Estimated by a model fitted to DFT

formula; method; remark; work of separation [J/m2]
Pnma IrSi(101) on P4/mbm Ta3B2(110); estimated r2SCAN+rVV10; -; 5.4
Zr(0001) bonded to Si-terminated W5Si3-type W₅Si₃(110); estimated r2SCAN+rVV10; this method has passed no lab check, and failed one on pairs that react; 3.7
TbHg(110) [Pm3̄m] deposited on Si(100) [Fd3̄m]; estimated r2SCAN+rVV10; this method failed a lab check: work of separation; 2.3
Pm-3m Pd3Sn(100) on Pnma Ni3B(001); estimated r2SCAN+rVV10; -; 4.1
TiSi₂(001) [Fddd] deposited on TmAu(111) [Pm3̄m]; estimated r2SCAN+rVV10; -; 2.8
SrTl(111) [Pm3̄m] deposited on NbTe₂(201̄) [C2/m]; estimated r2SCAN+rVV10; -; 1.2
P63/mmc Pm(0001) on Fm-3m Co2MnGe(110); estimated r2SCAN+rVV10; -; 3.3
SrMg(110) [Pm3̄m] deposited on BaSiO₃(001) [P2₁2₁2₁]; estimated r2SCAN+rVV10; this method failed a lab check: work of separation; 0.7
Ta(110) bonded to matlockite-type BiOCl(001); estimated r2SCAN+rVV10; this method failed a lab check: a work of adhesion's change between two substrates; 0.7
R-3c Ti2O3(0001) on Fm-3m YB12(111); estimated r2SCAN+rVV10; -; 2.9
HfTe₃(001) [P2₁/m] deposited on WTe₂(001) [Pmn2₁]; estimated r2SCAN+rVV10; -; 0.3
Pm-3m HfRu(110) on Fmmm Cs2P3(001); estimated r2SCAN+rVV10; this method failed a lab check: work of separation; 0.5